These calculated values have been blurred a little, so none is exact.

The entry for the monoclinic BiVO4(110)/trigonal SnS2(0001) interface records the approximate r2SCAN+rVV10 with HSE06 band edges band offset VBM(BiVO4) − VBM(SnS2) as 1.07 eV.
In approximate HSE, the pair binding energy for neutral pair from neutral constituents (positive means attraction) associated with a pair made of Hf at the Zr position and Ga at the Zr position in baddeleyite (zirconia) is about 0.20 eV.
The approximate r²SCAN prediction for the 3D migration energy barrier E_m of H migration by the interstitial mechanism in TiC (Fm-3m, rock-salt) is 0.6 eV.
We report the approximate r²SCAN migration barrier within the (0 0 1) plane for P hopping between interstitial positions in ordered In0.5Ga0.5As (P-4m2, No. 115, ordered zinc-blende, q = +1) as about 0.8 eV.
The E(-1/-3) - E_VBM obtained with approximate r²SCAN for a pair made of a Ge vacancy and P at the Ge position in α-quartz germanium dioxide (P3121, No. 152) (remark: P_Ge–v_Ge(-3) may not be converged; P_Ge–v_Ge can rearrange into a lower defect) is about 3.3 eV.
Based on approximate r²SCAN, the 3D migration energy barrier E_m for P hopping between interstitial positions in aluminum nitride (P63mc, No. 186, wurtzite, q = -1) is estimated at 1.8 eV.
The approximate r2SCAN (VASP, relaxed) data give the segregation energy E_seg from the bulk for silicon contacted by amorphous Ti0.50Si0.50 (sample 11) with As in place of Si at site 1 of plane 4 (4 neighboring Si atoms) as about -0.34 eV.
What does approximate HSE give for the pair binding energy for neutral pair from neutral constituents (positive means attraction) of a pair made of Si at the In position and N at the P position in zinc-blende indium phosphide? 0.18 eV.
Note that the approximate HSE E(-2/-3) - E_VBM for a B vacancy in boron nitride (F-43m, No. 216) (remark: v_B(-3) may not be converged) is 3.62 eV.
With exchange and correlation described by approximate r²SCAN, the migration barrier within the (1 0 0) plane for Br hopping between interstitial positions in hafnium oxide (P21/c, No. 14, monoclinic, q = +1) is 2.0 eV.
For a pair made of O at the C position and Mg at the Si position in 4H-silicon carbide, the approximate HSE E_CBM - E(+1/0) is about 2.45 eV.
The approximate HSE prediction for the E(-3/-4) - E_VBM of a pair made of Si at the Hf position and Mg at the Hf position in hafnium oxide (Pca21, No. 29) (remark: some electrons of Mg_Hf–Si_Hf(-4) may be the host's own; Mg_Hf–Si_Hf(-4) may not be converged) is about 4.9 eV.
